Surrogate-model predictions

P63/mmc MoS2(0001) on Fm-3m Na2Se(110)
functional: ML-predicted r2SCAN+rVV10
work of separation per unit area: 0.27 J/m2

tetragonal Y2BiO2(001) on a hexagonal NbAu2(10-10) substrate
functional: ML-predicted r2SCAN+rVV10
work of separation per unit area: 2.98 J/m2

cubic YIr2(100) on a spinel MgSc2S4(100) substrate
functional: ML-predicted r2SCAN+rVV10
remark: this method failed a lab check: work of separation
work of separation per unit area: 2.39 J/m2

CsCl-type YbIn(110) on a tetragonal Y2BiO2(001) substrate
functional: ML-predicted r2SCAN+rVV10
work of separation per unit area: 2.03 J/m2